# A fitted model's guesses (not first-principles results)

Calculations on RbO(011) on a TiO2(101) [P4_2/mnm] substrate with ML-r²SCAN+rVV10 (remark: this method failed a lab check) yield a work of separation of 0.5 J/m².
Calculations on a β-(AlxGa1−x)2O3 (x = 0.125)/β-Al0.75In0.5Ga0.75O3 heterostructure, coherently strained to (010)-oriented β-Al0.5In0.25Ga1.25O3 with an ML model of a dielectric-dependent hybrid + spin-orbit coupling (remark: this method failed a lab check) yield a hole barrier from the first layer into the second of 0.0 eV.
Calculations on Sr-Si-B-O glass (cation ratio Sr:Si:B = 40:35:25) with ML-r²SCAN with HSE06's shift (remark: a learned potential made the glass; this method failed a lab check) yield an estimated Tauc gap of 6.2 eV.
With an ML model of a dielectric-dependent hybrid + spin-orbit coupling, we obtain for SrZr0.75Sn0.25O3/SrSnO3 on NdScO3(001) (remark: this method failed a lab check) a hole barrier from the first layer into the second of 0.1 eV.
With an ML model of the study of a defect (r²SCAN, against HSE06's band edges, with one trapped carrier's self-interaction removed), we obtain for an interstitial Ru atom in W2MgO7 [#14] (remark: further charges may be stable) a defect's formation energy in mid-gap, under the growth that favours it of 1.9 eV.
With ML-HSE06 + spin-orbit coupling, we obtain for an AlAs1−xSbx (x = 0.4375)/InxGa1−xP (x = 0.8125) heterostructure, coherently strained to (001)-oriented GaAs (remark: this method failed a lab check) a hole barrier from the first layer into the second of 0.5 eV.
Calculations on TaB2/InGaP2(110) with ML-r2SCAN yield an interface energy of 1.1 J/m².
With ML-r2SCAN, we obtain for the (101) surface of MoTeO6 [Imma] an ionization energy of 7.5 eV.
Calculations on a substitutional N impurity at the Se site in PdSi4Se8 [#81] with ML-r²SCAN with HSE06 band edges (remark: further charges may be stable) yield a transition level above valence band (0/-1) of 0.6 eV.
With an ML model of the study of a defect (r²SCAN+rVV10, against HSE06's band edges, with one trapped carrier's self-interaction removed), we obtain for a substitutional Se impurity at the S site in Be2Zn2HgS5 [#4] (remark: further charges may be stable) a defect's formation energy in mid-gap, under the growth that favours it of 0.2 eV.
Calculations on a Sb(0001) coating on Sr-terminated SrSnO3(010) (orthorhombic perovskite structure) with ML-r²SCAN+rVV10 with HSE06 band edges yield an electron barrier of 1.5 eV.
Calculations on VInCd2Li4S8 [#3] with ML-r²SCAN+rVV10 (remark: without LO-TO splitting) yield a highest zone-center phonon of 441 cm⁻¹.
Calculations on a substitutional Mn impurity at the Mg site in Al2MgSiN4 [#121] (optimal growth conditions for forming the defect) with ML-r²SCAN with HSE06 band edges (remark: further charges may be stable) yield a formation energy with Fermi level in mid gap of -0.1 eV.
With ML-DD-RSH-CAM, we obtain for interstitial N in WScN3 [#11] (remark: further charges may be stable) a transition level above valence band (+1/0) of 1.8 eV.
With ML-r²SCAN with HSE06 band edges, we obtain for Sm on Na's site in Na2HfSi2O7 [P-1] (in the growth that favours it most) (remark: further charges may be stable) a formation energy with Fermi level in mid gap of -0.6 eV.
Calculations on Cu3In5TlO8 [#147] with ML-r2SCAN yield an estimated band gap of 0.0 eV.
Calculations on NaLi2Cu3As2 [R-3m] with ML-r2SCAN yield a bulk modulus of 48 GPa.
Calculations on a Ni(111) coating on Sc2Si2O7(111) (thortveitite structure) with ML-r²SCAN+rVV10 (remark: this method failed a lab check) yield a work of separation of 1.1 J/m².
Calculations on AlLiO2 [#33] with ML-r²SCAN+rVV10 yield an electron effective mass of 0.5 electron masses.
Calculations on Co3Lu on amorphous ZrO2 with ML-r2SCAN (remark: a learned potential made the glass) yield a unrelaxed work of separation of 3.4 J/m².
With ML-r2SCAN, we obtain for LaLi2GaP [I4mm] a plasma frequency of 3.6 eV.
Calculations on the amorphous SiO2/HfO2 interface modified by an oxide layer of 75 at.% Zr and 25 at.% Li on a cation basis with ML-r2SCAN (remark: a learned potential made the glass; this method failed a lab check; the HfO2 is largely crystalline) yield a threshold shift of -0.36 V.
Calculations on a β-Al1.25In0.5Ga0.25O3/β-(InxGa1−x)2O3 (x = 0.125) heterostructure, coherently strained to (010)-oriented β-AlIn0.25Ga0.75O3 with an ML model of a dielectric-dependent hybrid + spin-orbit coupling (remark: this method failed a lab check) yield a hole barrier from the first layer into the second of -0.1 eV.
With an ML model of a learned potential, we obtain for amorphous Si64Ti19Sc17 oxide a density of 2.6 g/cm³.
With ML-r²SCAN+rVV10, we obtain for amorphous W79Ca21 oxide (remark: a learned potential made the glass) a Young's modulus of 37 GPa.
With ML-r2SCAN, we obtain for Tl2LiSbSe4(100) surface [#82] an ionization energy of 5.8 eV.
With ML-r²SCAN+rVV10, we obtain for amorphous Al62Pb21Si17 oxide (remark: a learned potential made the glass) a formation energy of -2.9 eV/atom.
Calculations on NaEuSeF [#129] with ML-r2SCAN yield a shear modulus of 26 GPa.
Calculations on VHS2 [#162] with ML-r²SCAN+rVV10 yield a hole mass of 1.7 m_e.
Calculations on the (100) surface of AgBe2AlS4 [Pc] with ML-r2SCAN yield an ionization energy of 6.5 eV.
Calculations on GaNi5As2 [#148] with ML-r2SCAN yield a shear modulus of 51 GPa.
With ML-r²SCAN+rVV10, we obtain for amorphous Sb20Sn11Se69 (remark: a learned potential made the glass) a formation energy of -0.2 eV/atom.